Surrogate-model predictions

formula & symmetry & system & method & remark & result \\
\hline
monoclinic HfO2 & - & As_Hf-Mn_i pair & estimated HSE06 & shallow levels aren't counted & +4/+3 level relative to the VBM 1.8 eV \\
orthorhombic Si2N2O & - & nearest-neighbor pair of F in place of one O atom and substitutional Cl on the O sublattice & estimated HSE06 & - & energy released by the reaction Cl_O(-1) + F_O(-1) → Cl_O–F_O(-2) -0.01 eV \\
wurtzite GaN & P63mc & F on N's site next to interstitial Ga & ML-predicted HSE06 & - & binding energy (positive if they attract) (F_N(0) + Ga_i(+1) → F_N–Ga_i(+1)) 1.75 eV \\
α-Al2O3 & - & As atom occupying an Al site next to N in place of one O atom & ML-estimated HSE06 & shallow levels aren't counted & energy of the +2/+1 transition above the valence band top 1.03 eV \\
silicon & - & Ca at a site normally held by Si and N at an interstitial site on neighbouring sites & surrogate HSE06 & - & fixed-charge binding energy for Ca_Si(-1) + N_i(0) → Ca_Si–N_i(-1) 1.65 eV \\
anatase TiO2 & - & nearest-neighbor pair of Y at a Ti site and substitutional Cl on the O sublattice & ML-estimated HSE06 & shallow levels aren't counted & transition level below conduction band (+2/0) 2.43 eV \\
wurtzite ZnO & - & interstitial H next to interstitial N & surrogate HSE06 & - & binding energy with pair and constituents neutral 2.52 eV \\
bulk 2H-MoS2 & - & Sr-on-Mo substitution as a nearest neighbour of Ti on the Mo sublattice & estimated HSE06 & - & defect-pair binding energy for Sr_Mo(-1) + Ti_Mo(-1) → Sr_Mo–Ti_Mo(-2) 0.5 eV \\